Estimates, from a fitted model

Columns: ML-estimated average atomic volume [Å^3]; ML-estimated θ_D [kelvin]; ML-estimated highest phonon frequency [cm⁻¹]
ErCuSb: 21.4 285 184
Y$_2$InGe$_2$: 22.4 261 233
aluminum monosulfide (AlS): 20.9 323 478
ZrPdAu$_2$: 17.06 212 174
LaNiAs$_2$: 20.3 298 222
H4WBr6N: 21.7 142 1899
Te$_3$S: 30.4 157 258
MgNi$_2$Ga: 12.80 349 308
Rb$_2$NaYbCl$_6$: 29.2 197 278
Rb$_2$NaLaB$_2$O$_6$: 15.00 333 1274
SrGe$_2$N$_2$O$_2$ (space group R3c): 14.34 415 918
C$_7$H$_5$BrS$_3$: 13.96 216 3129
KAl(NH$_2$)$_4$: 10.06 417 3403
Y$_6$Bi$_{10}$Co: 28.1 172 171
Ag2Bi2S1.8Se1.2Cl2: 24.2 170 296
LiCa$_2$Si$_2$In$_4$: 23.6 251 343